monoclinic Sm2MgPdO6 (space group P21/c), Li_{Mg}; an ML model of the study of a defect (r²SCAN, against HSE06's band edges) (remark: further charges may be stable); defect's formation energy in mid-gap, under the growth that favours it 0.11 eV
monoclinic Ga6S7 (space group P21/m), V_{S}, in the growth that favours it most; ML-r²SCAN+rVV10 with HSE06 band edges (remark: further charges may be stable); formation energy with Fermi level in mid gap 1.31 eV
orthorhombic HgCd2Te2Se (space group Cmc21), Pm_{Hg}, in the growth that favours it most; ML-r²SCAN+rVV10 with HSE06 band edges (remark: further charges may be stable); formation energy with Fermi level in mid gap 1.17 eV
hexagonal ZnS (space group P63mc), Na_{i}; an ML model of the study of a defect (r²SCAN, against HSE06's band edges) (remark: further charges may be stable); defect's formation energy in mid-gap, under the growth that favours it 1.06 eV